Mo3Lu/a-HfSiO4 / ML-r²SCAN (remark: a learned potential made the glass; this method failed a lab check) / effective work function: 3.8 eV
Hf4TiC4 (space group P-1) / ML-r²SCAN / predicted band gap: 0.0 eV
amorphous Sr52Si38Ta10 oxynitride with 37% N / ML-r²SCAN (remark: a learned potential made the glass) / predicted gap with tail states: 2.8 eV
Hf2CuGa3 (space group Pmm2) / ML-r²SCAN / shear modulus: 82 GPa
crystalline Zr3Y/a-SiO2 / ML-r²SCAN (remark: a learned potential made the glass; this method failed a lab check) / effective work function: 3.4 eV
interface between Sb (0001) and Sn-terminated CaSnO3 (010) (orthorhombic perovskite structure) / ML-r2SCAN+rVV10 with HSE06 band edges / electron barrier: 1.4 eV
Zr (10-11)/YScO3 (001) stack, lattice match 2 / ML-r2SCAN+rVV10 (remark: this method failed a lab check) / work of separation: 2.4 J/m²
GdB3O6 (space group C2/c), (110) surface / ML-RPBE / adsorption energy of O by RPBE: 3.0 eV